# Properties predicted by machine learning for materials that may not exist (not first-principles results)

crystal & space group & method & result \\
\hline
Br1 Rh1 S1 & No. 198 & ML-HSE06 & ε∞ 9.7 \\
Fe1 Li2 O4 Rh1 & No. 2 & ML-HSE06 & ε∞ 5.27 \\
Mo2 Na3 O7 & No. 8 & ML-HSE06 & ε∞ 3.50 \\
Ba2 Cl3 O5 Pb1 Ta1 & No. 7 & ML-r2SCAN & ε∞ 4.13 \\
Be11 Cd3 Te14 & No. 115 & ML-r²SCAN+rVV10 and PBEsol+U & ε∞ 7.60 \\
Na2BiSn2NbO3F12 & Cc & ML-r²SCANh & ε∞ 2.47 \\
Cr1 Li1 S4 Ti1 & No. 8 & ML-HSE06 & ε∞ 9.3 \\
B1 Bi1 O4 Sr1 & No. 62 & ML-HSE06 & ε∞ 3.59 \\
Cr2 O9 Ra3 & No. 194 & ML-r²SCAN+U & ε∞ 3.92 \\
As3 Mg4 Na1 O12 & No. 122 & ML-r²SCAN and HSE06 & ε∞ 2.85 \\
Al3 Ga6 K1 O18 Sr4 & No. 148 & ML-r2SCAN & electronic part of the relative permittivity at the r²SCAN level 2.86 \\
As5 B4 Ga1 & No. 119 & ML-HSE06 & ε∞ 9.9 \\
Ag6 Li2 O25 W7 & No. 164 & ML-HSE06 & ε∞ 4.35 \\
La6Mg3Ti2SiO18 & I4/mmm & ML-HSE06 & ε∞ 4.24 \\
Mg2Zn3Si5As5P5 & P63/mcm & ML-HSE06 & ε∞ 9.7 \\
Zn3CdSn4Se12 & P-1 & ML-HSE06 & ε∞ 7.36 \\
PbHf15O32 & F-43m & ML-r2SCAN & ε∞ 4.81 \\
O4 Pd1 Zr1 & No. 63 & ML-HSE06, on the structure from r²SCAN & high-frequency dielectric constant (HSE06) 6.09 \\
As2 Cd1 La2 N2 Si1 & No. 1 & ML-r2SCAN & ε∞ 9.6 \\
F8 Hg3 In1 & No. 1 & ML-PBEsol+U & ε∞ 3.56 \\
Ca2 O4 Ti1 & No. 7 & ML-r2SCAN & electronic part of the relative permittivity at the r²SCAN level 3.91 \\
O24 Si8 Sr7 & No. 12 & ML-HSE06 & ε∞ 2.51 \\
Sb2B4O8(C2O4) & R-3 & ML-HSE06 & ε∞ 3.35 \\
ZnAlBS4 & I-4 & ML-r2SCAN & ε∞ 5.18 \\